About these data: all values are estimated by a machine-learned model of the named method and are neither calculated nor measured. Some random noise has been added.

In ML-estimated HSE06, the interstitial detachment energy (cost of moving the added interstitial far from the cluster, all species neutral) associated with O at an interstitial site trapped by a vacancy decorated with four Zn on adjacent substitutional sites in Ge is 2.8 eV.
Within the ML-estimated HSE06 approximation, the defect-defect binding energy for one Bi atom in place of a host N atom adjacent to Si at a site normally held by N in wurtzite GaN (remark: all defects neutral) takes the value about 1.59 eV.
The ML-estimated r2SCAN value of the relaxed interfacial work of separation for Pd(111) on La2O3(0001) (A-type sesquioxide structure) with an amount of Al equivalent to 0.11 ML trapped beneath the film (remark: not checked against measurements) is 1.2 J/m2.
The ML-estimated HSE06 data give the neutral-state binding energy for the 1NN complex of substitutional W on the Si site with one Co atom in an interstitial position in SiC (F-43m) as about 2.4 eV.
For Ga at a site normally held by Si placed at the amorphous Nb0.9Ti0.1O2.45-on-SiGe(001) interface (remark: an idealized interface; a learned potential made the glass), the ML-estimated r2SCAN segregation energy per atom (most stable interface position minus a position inside the semiconductor) is about -0.7 eV.
ML-estimated r2SCAN puts the segregation energy (final minus initial energy as the dopant leaves the semiconductor interior for the best interface site) for Mg at a site normally held by Si located at the Si(110)/LaGe boundary (remark: an idealized interface) at -2.86 eV.
